{"formula": "NaCuBeSnS₄", "sg": "I4̄, no. 82", "xc": "ML-r2SCAN", "hole mass [m_e]": 1.60}
{"formula": "Mg₂Al₄SiAs₆P₂", "sg": "I4̄2d, no. 122", "xc": "ML-r2SCAN", "hole mass [m_e]": 0.89}